Properties predicted by machine learning for known or invented materials

Compound; Space group; Case; Method; Remark; Result
HIr; #225; -; ML-r2SCAN; -; bulk modulus 289 GPa
gallium arsenide with an amorphous DyO0.91N0.39 overlayer; -; -; ML-r²SCAN with hybrid band edges; "a learned potential made the glass; this method failed a lab check; 4f levels left out"; electron barrier 1.2 eV
CaMg14NiO16; #4; -; ML-HSE06; -; electronic permittivity 3.1
As dissolved in Pt at 900 K; -; -; ML-r2SCAN; -; free energy of segregation to grain boundaries -0.7 eV
Zr2Cu on CdS(0001); -; -; ML-r2SCAN; -; interface energy -1.4 J/m²
TbAuGa2; Cmcm; -; ML-r2SCAN; -; shear modulus 49 GPa
LaSe3Y; #63; (010)-oriented surface, from the bulk band edges; ML-HSE06; -; ionization potential 5.1 eV
amorphous S0.47Ge0.24As0.18In0.11; -; -; ML-r²SCAN+rVV10; a learned potential made the glass; density 3.9 g/cm³